A fitted model's guesses for known or invented materials (not simulated directly):

Ni(111) on Li2CO3(001) (zabuyelite structure); ML-r2SCAN+rVV10 with HSE06 band edges; ΦBn 4.10 eV
Sn(100) on Ga2O3(100) (β-gallia structure); ML-r2SCAN+rVV10 with HSE06 band edges; ΦBn 0.50 eV